Estimates, from a fitted model

# ML-estimated fusion temperature [K]; ML-estimated θ_D [kelvin]; ML-estimated elastic modulus [GPa]; ML-estimated atomic volume [Å³]; ML-estimated thermal conductivity k [W/(m K)]
NaRb2InCl6 | 912 205 28.2 28 0.94
ErMn | 1393 233 82 21 8.8
monoclinic Sb2Cd (P21/c) | 729 178 43.2 31 2.11
GeCl2 (Pnma) | 422 188 23.5 26 1.51
BaIn2 | 1182 193 54 33 2.73
Cs3CrGa2P2S12 | 1034 205 29.0 27 0.82
NaPr(WO4)2 | 1522 319 95 13.4 2.35
Cs3Sr2As2I13 | 723 106 14.3 45 0.288